* trigonal Mg6AgAl2 (P-3m1): ML-DFT-r2SCAN plasma frequency 6.17 eV
* YFe3P (I4mm): ML-DFT-r2SCAN plasma frequency 2.86 eV
* monoclinic Ti3VSi4 (Pm): ML-DFT-r2SCAN plasma frequency 2.43 eV
* hexagonal LaMg2Cu9 (P6_3/mmc): ML-DFT-r2SCAN plasma frequency 3.84 eV
* cubic Ta6PtAl (Pm-3): ML-DFT-r2SCAN plasma frequency 3.42 eV
* Ca5La5CuSn4Au (I4mm): ML-DFT-r2SCAN plasma frequency 1.54 eV
* tetragonal Ni3Mo2Pd (P4/mmm): ML-DFT-r2SCAN plasma frequency 5.33 eV
* triclinic Ba9Zn4Pd24Pt9 (P1): ML-DFT-r2SCAN plasma frequency 1.88 eV
* Zr2Ni6Si (P-3m1): ML-DFT-r2SCAN plasma frequency 3.49 eV
* tetragonal YAlRh4Sn2 (P4/mmm): ML-DFT-r2SCAN plasma frequency 3.97 eV
* tetragonal CaTi5In4Ge2IrW (I4/mmm): ML-DFT-r2SCAN plasma frequency 2.41 eV
* Zr3NbZnSi2As (Pm): ML-DFT-r2SCAN plasma frequency 2.50 eV
* Ba4RhO (P2/m): ML-r2SCAN+rVV10 plasma frequency 1.92 eV
* orthorhombic Mg6Au2Al (Immm): ML-DFT-r2SCAN plasma frequency 4.69 eV
* monoclinic BaSiInBi2 (P2_1/m): ML-r2SCAN+rVV10 plasma frequency 3.74 eV
* tetragonal Ti3PdZn2 (P4/mmm): ML-DFT-r2SCAN plasma frequency 3.42 eV
* monoclinic Ti2Ag9 (P2_1/c): ML-DFT-r2SCAN plasma frequency 2.80 eV
* tetragonal La2Ni4InP3 (P-4m2): ML-DFT-r2SCAN plasma frequency 3.67 eV
* Nb35WN18 (Cm): ML-DFT-r2SCAN plasma frequency 2.54 eV
* Ba2Al2Ga2Rh5 (C2/m): ML-DFT-r2SCAN plasma frequency 3.09 eV
* tetragonal TaRh (P4/mmm): ML-DFT-r2SCAN plasma frequency 7.60 eV
* NbMnNi (Amm2): ML-DFT-r2SCAN plasma frequency 1.82 eV
* tetragonal HfGeTe (P4/nmm): ML-r2SCAN+rVV10 plasma frequency 3.67 eV
* monoclinic Mn5Fe2 (C2/c): ML-DFT-r2SCAN plasma frequency 2.17 eV
* orthorhombic V6CuAl5 (Immm): ML-DFT-r2SCAN plasma frequency 2.52 eV
* TiVZnIr2Au8 (I4/mmm): ML-DFT-r2SCAN plasma frequency 3.50 eV
* cubic Mn3NbN (Pm-3m): ML-DFT-r2SCAN plasma frequency 3.46 eV
* Ba2Ag3Mo (Pmm2): ML-DFT-r2SCAN plasma frequency 2.94 eV
* orthorhombic Mn4Fe3Co9Ir (P2_12_12): ML-DFT-r2SCAN plasma frequency 3.85 eV
* MnAlSi (F-43m): ML-DFT-r2SCAN plasma frequency 3.02 eV
* monoclinic Ag7Zn2Ga3 (P2/m): ML-DFT-r2SCAN plasma frequency 6.50 eV
* AlZnGa9Cu (P4/mmm): ML-DFT-r2SCAN plasma frequency 9.08 eV